Approximate values from a learned model for materials that may not exist (not first-principles results).

At the ML-r²SCAN level, a neutral O vacancy in Bi3Nb3O11 (Pn-3) (O-rich) shows an energy of formation of 4.20 eV.
According to ML-r2SCAN+rVV10, neutral Va_Te in Ag₂ZnGeTe₄ (Pmn2₁) (Te-rich regime) has an energy of formation of 1.56 eV.
According to ML-r²SCAN, neutral Va_As in Pd₃As (Pm3̄m) (As-rich regime) has an energy of formation of 0.87 eV.
According to ML-r²SCAN, neutral Va_Sr in Sr₃Al (P6₃/mmc) (Sr-rich regime) has an energy of formation of 0.94 eV.
At the ML-r2SCAN+rVV10 level, neutral Va_S in KZrS₃ (Pnma) (S-rich regime) shows an energy of formation of 0.26 eV.
According to ML-r²SCAN, neutral Va_N in Li₁₇Zr₉N₁₇ (R3m) (N-rich regime) has an energy of formation of 4.12 eV.
At the ML-r²SCAN level, neutral Va_Ti in TiPt (Pmma) (Ti-rich regime) shows an energy of formation of 2.28 eV.
At the ML-r²SCAN level, neutral Va_Sc in YHf₃Sc₃O₁₂ (Pmmm) (Sc-rich regime) shows an energy of formation of 13.19 eV.
At the ML-r²SCAN level, neutral Va_Pt in Hf₂CoPt₉ (P4/mmm) (Pt-rich regime) shows an energy of formation of 1.61 eV.
At the ML-r2SCAN+rVV10 level, a neutral Te vacancy in Na2NpTe3 (C2/m) (Te-rich) shows an energy of formation of 2.63 eV.
According to ML-r²SCAN, a neutral Cs vacancy in CsPd2 (Fd-3m) (Cs-rich) has an energy of formation of 1.24 eV.
According to ML-r²SCAN, neutral Va_S in AgBe₂InS₄ (I4̄2m) (S-rich regime) has an energy of formation of 2.25 eV.